Surrogate-model predictions for materials that may not exist.

- (31-1) Sr2InO3F surface in C2/c: ML-DFT-r2SCAN estimated Eg(surface) 2.29 eV
- TiVBO6 in P2, (011) surface: ML-r²SCAN+U estimated Eg(surface) 1.91 eV